Estimates for ideal, clean interfaces

With ML-estimated r2SCAN+rVV10, we obtain for Rh<sub>2</sub>P(100) [Fm-3m] on top of Rb<sub>2</sub>HgO<sub>2</sub>(101) [I4/mmm] (remark: this method failed a lab check: work of separation) a work of separation of 1 J/m².